Surrogate-model predictions

surrogate HSE06 gives Te on O's site next to interstitial H in monoclinic HfO2 [P21/c] a binding energy (attraction positive) for Te_O(0) + H_i(+1) → Te_O–H_i(+1) of 0.49 eV. ML-HSE06 gives a Fe interstitial beside a Mn_C substitution in diamond (C) a defect-pair binding energy for Mn_C(-1) + Fe_i(0) → Mn_C–Fe_i(-1) of 2.79 eV. surrogate HSE06 gives the 1NN complex of a single F atom replacing C with O on the C sublattice in 4H-SiC [P63mc] a binding energy (positive if they attract) (F_C(0) + O_C(0) → F_C–O_C(0)) of 1.57 eV. ML-predicted HSE06 predicts that an extra, interstitial chlorine atom beside niobium at a lanthanum site in hexagonal La2O3 has a charge-conserving binding energy for Nb_La(+2) + Cl_i(-1) → Nb_La–Cl_i(+1) of 1.07 eV. estimated HSE06 predicts that Pd occupying one Si site as a nearest neighbour of one Cr atom in an interstitial position in diamond cubic Si [Fd-3m] has a charge-conserving binding energy for Pd_Si(0) + Cr_i(+1) → Pd_Si–Cr_i(+1) of 0.86 eV. ML-estimated HSE06 predicts that C on O's site next to interstitial Mn in β-Ga2O3 (remark: shallow levels aren't counted) has a transition level above valence band (+1/0) of 3.11 eV. ML-predicted r2SCAN gives diffusing S interstitials carrying total charge +4 in GeO2 (rutile) a migration energy of 2.19 eV. estimated r2SCAN gives interstitial Sb diffusion in Ge [Fd-3m] (diamond-cubic, charge +1) a kinetic barrier to long-range diffusion of 0.78 eV. estimated HSE06 predicts that the La_Ga-V_P complex in zinc-blende GaP has a binding energy in the neutral charge state of 1.31 eV. ML-predicted HSE06 predicts that F occupying one O site with Ti at a site normally held by Sn as its nearest neighbour in tetragonal rutile SnO2 has an energy lowering upon pairing, F_O(+1) + Ti_Sn(+1) → F_O–Ti_Sn(+2) of -0.03 eV. ML-HSE06 gives P on Si's site next to Y on Si's site in alpha-quartz SiO2 a binding energy when E_F lies at mid-gap of 1.63 eV. ML-estimated HSE06 predicts that Re occupying one Si site and one P atom in place of a host Si atom side by side in β-Si3N4 [P63/m] has a Fermi-level-dependent binding energy at mid-gap of 0.36 eV. ML-predicted HSE06 predicts that interstitial H next to N at an interstitial site in wurtzite AlN has a pair binding energy at total charge -4 of -0.71 eV. surrogate HSE06 predicts that N migration by the interstitial mechanism in CaF2 [Fm-3m] (fluorite-type, charge +3) has an activation energy for migration of 1 eV. ML-predicted HSE06 predicts that the Ba_Ti-Mg_Ti complex in anatase (TiO2) has a binding energy in the neutral charge state of 1.13 eV. ML-estimated HSE06 predicts that the C_As-F_As complex in zinc-blende GaAs has a binding energy of the complex formed via C_As(-1) + F_As(+1) → C_As–F_As(0) of 0.43 eV. ML-estimated HSE06 predicts that the Al_In-Ni_i complex in bixbyite In2O3 has an energy released by the reaction Al_In(0) + Ni_i(+1) → Al_In–Ni_i(+1) of 0.37 eV. surrogate r2SCAN gives interstitial Sb diffusion in YOF [R-3m] (rhombohedral, charge -1) a migration enthalpy of 1.19 eV. ML-estimated HSE06 gives the 1NN complex of an extra F atom between lattice sites with the W-on-Si substitution in sinoite (Si2N2O) a binding energy (positive if they attract) (W_Si(0) + F_i(-1) → W_Si–F_i(-1)) of 1.12 eV. ML-estimated HSE06 predicts that a V_S vacancy next to a Ni interstitial in bulk 2H-MoS2 has a binding energy when E_F lies at the conduction band's bottom of 1.33 eV. ML-predicted HSE06 predicts that O on the N sublattice directly beside one W atom in place of a host Ga atom in wurtzite GaN [P63mc] (remark: shallow levels aren't counted) has a transition level above valence band (+2/+1) of 2.1 eV. ML-predicted HSE06 predicts that N replacing an O atom beside substitutional C on the O sublattice in hafnon, HfSiO4 has a binding energy of the -3 complex of -0.57 eV. ML-estimated HSE06 gives Zr on the Al sublattice adjacent to C at a site normally held by Al in θ-Al2O3 (remark: shallow levels aren't counted) a thermodynamic charge transition level (0/-1) from the valence band of 5.26 eV. estimated HSE06 predicts that the Ca_Zr-Te_O complex in monoclinic ZrO2 (remark: shallow levels aren't counted) has a transition level above valence band (+4/+2) of 1.18 eV.